Predictions of a model fitted to DFT for known or invented materials

Calculations on Fe3Ir on a HfO2 substrate with ML-r²SCAN (remark: a learned potential made the glass; this method failed a lab check) yield an effective work function of 4.34 eV.

Calculations on crystalline Ti3AlN4 on a HfSiO4 substrate with ML-r²SCAN (remark: a learned potential made the glass; this method failed a lab check) yield an effective work function of 3.85 eV.

With ML-r²SCAN, we obtain for crystalline Be3Ta on a ZrO2 substrate, with 7 interfacial O atoms per nm² (remark: a learned potential made the glass; this method failed a lab check) an effective work function of 3.77 eV.

Calculations on Ru3In on an Al2O3 substrate with ML-r²SCAN (remark: a learned potential made the glass; this method failed a lab check) yield an effective work function of 4.23 eV.